Learned estimates of DFT results for real and hypothetical materials (not calculations):

Within ML-r2SCAN meta-GGA, Cr3Co on AlGaSb2(001) is found to have an interfacial energy per unit area (γ_int) of 1.4 J/m2. Interstitial Ni in InCd2AgSe4 [I-42m, no. 121] (in the growth regime where the defect forms most readily) was studied in ML-r²SCAN+rVV10 with HSE06 band edges (remark: further charges may be stable), where its E_form (EF at midgap) equals 1.5 eV.